| crystal | symmetry | system | theory | remark | result |
|---|---|---|---|---|---|
| amorphous Si68Al32 oxynitride with 46% N | - | - | ML-r2SCAN+rVV10 | a learned potential made the glass | formation energy -2.1 eV per atom |
| PbCu (001) | Cmme | - | ML-RPBE | - | N adsorption energy (RPBE) 1.8 eV |
| Na2ZnSiSe4 | Pc | vacant Zn site (Va_Zn), defect formation energy minimized over growth conditions | ML-r2SCAN with HSE06 band edges | further charges may be stable | ΔHf (EF = E_VBM + Eg/2) 0.5 eV |
| Al5Ni42Sb5Ir28 | P-43m | - | ML-r²SCAN | - | plasma frequency ωp 2.4 eV |
| Ti3CuZn2 | P4/mmm | - | ML-r²SCAN | - | plasma frequency ωp 3.6 eV |
| Ba2SrF6 | P2_12_12_1 | - | ML-r2SCAN+U and HSE06 | - | high-frequency dielectric constant ε∞ 2.2 |
| indium (In) | I4/mmm | dilute-limit P incorporation | ML-r²SCAN | - | solution enthalpy referenced to the pure solute element 0.9 eV |
| HfN(100) [Fm-3m] on HgF2(111) [Fm-3m] | - | - | ML-r2SCAN+rVV10 | this method failed a lab check | W_sep 3.9 J/m² |
| Co(0001) on TiO2-ended SrTiO3(001) (cubic perovskite structure) | - | - | ML-r2SCAN+rVV10 with HSE06 band edges | - | Schottky barrier to the conduction band 0.4 eV |
| V solute in Ta at 600 K | - | - | ML-r²SCAN | - | free energy of solute segregation to grain boundaries -0.4 eV |
| SnMo3W4O16 | C2/c | O-on-W antisite (O_W) | ML-HSE06 | further charges may be stable | (0/−) acceptor level above the valence band 0.8 eV |
| LuNiSi (10-11) | P6_3/mmc | - | ML-r²SCAN | - | work function Φ 3.4 eV |
| C17H17ClIN3O | Cc | - | ML-r2SCAN+rVV10 | - | compression modulus 12 GPa |
| a-Zn0.67In0.26W0.07O1.27 | - | - | ML-r2SCAN+rVV10 | a learned potential made the glass | gravimetric density 6.2 g/cm³ |
| CoGa on diamond(111) | - | - | ML-r2SCAN with HSE06 band edges | this method failed a lab check | Schottky barrier to the conduction band 4.2 eV |
| LiYCd2Te4 | P-3m1 | - | ML-r2SCAN and r2SCAN+rVV10 | - | high-frequency dielectric constant ε∞ 7.5 |